Rough figures, taken from calculations and perturbed at random

When C on O's site next to Y on Hf's site in HfO2 (Pca21) is calculated with approximate HSE06, the binding energy of the complex for C<sub>O</sub><sup>-2</sup> + Y<sub>Hf</sub><sup>-1</sup> → (C<sub>O</sub>-Y<sub>Hf</sub>)<sup>-3</sup> (energy cost of separating the pair) is -1.02 eV.